Machine-learning estimates, not calculations

We ran ML-HSE06 hybrid DFT on I on O's site next to a vacancy of O in monoclinic HfO2 (P21/c) and found that its binding energy (positive if they attract) (I_O(+1) + v_O(0) → I_O–v_O(+1)) is 1.01 eV.